Properties predicted by machine learning for possibly hypothetical materials

Calculations on the neutral lithium vacancy in GdLiOSe (space group P4/nmm) (Li-rich) with ML-r2SCAN yield an energy of formation of 3.18 eV.
Calculations on the In impurity in Ni at T = 900 K with ML-r2SCAN yield a free energy of grain boundary segregation of -0.72 eV.